Approximate values: calculated results with some random noise added.

Applied to a complex of a Mg-for-Zn substitution and a Li-for-Zn substitution (Mg_Zn–Li_Zn) in IGZO (P2/m, no. 10, atomically ordered alloy), approximate HSE06 hybrid DFT gives the (0/-) defect level below the bottom of the conduction band as about 2.14 eV.
Evaluating the electron injection barrier for Immm Ti3B4(001) on Fm-3m KI(100) (remark: this method failed a lab check: a barrier's change between two metals on one substrate) with approximate r2SCAN+rVV10 with HSE06 band edges gives -0.4 eV.
Approximate HSE06 hybrid DFT | a complex of a N-for-O substitution and an Al-for-Ga substitution (N_O–Al_Ga) in IGZO (P2/m, no. 10, atomically ordered alloy) | binding energy of the complex (neutral pair from neutral constituents, > 0 is attractive) | about -0.2 eV
Result for O hopping between interstitial positions in zinc-blende cadmium telluride (q=-2) (remark: The lowest form's or the saddle's largest moves, in the smaller cell and then in HSE06, add up to over 0.8 Å, so HSE06's value is less sure), approximate HSE06 hybrid DFT level, migration barrier in all three dimensions: about 1.81 eV.
For GdSi on β-Ga2O3(100) (remark: this method failed its lab check; 4f levels left out), approximate r2SCAN with HSE06 band edges gives the electron injection barrier as about -0.56 eV.
The approximate HSE06 hybrid DFT (3+/+) defect level below the bottom of the conduction band for Si on Ga's site next to a vacancy of O in β-Ga2O3 (C2/m) (remark: Si_Ga–v_O(+3) has rearranged away from the named sites) is 1.23 eV.
